Read every value below as a machine-learned estimate of what the stated method would give, not as a calculation or measurement. Some random noise has been added.

For Au on Si's site next to N on Si's site in diamond cubic Si (Fd-3m), estimated HSE06 hybrid DFT gives the E$_{bind}$ for neutral defects (positive means attraction) as 1.9 eV.
Property: binding energy (positive if they attract) (between neutral defects); system: the W-In pair (W_Ge–In_Si) in zinc-blende SiGe (F-43m, an ordered alloy); estimated HSE06 hybrid DFT value: about 0.47 eV.
The interstitial-to-cluster binding energy obtained with estimated HSE06 hybrid DFT for the chromium interstitial attached to a vacant site bordered by three In in substitutional positions in diamond cubic Si (Fd-3m) (remark: all defects neutral) is 1.91 eV.
We consider Al on Ge's site next to interstitial Pd in diamond-cubic Ge (Fd-3m), for which the estimated HSE06 hybrid DFT complex binding energy (energy released on pairing) for neutral defects is 1.5 eV.
The predicted binding energy (positive if they attract) (between neutral defects) for a Co–B defect pair (Co_{Si}–B_{i}) in Si, using estimated HSE06 hybrid DFT, is 2.65 eV.
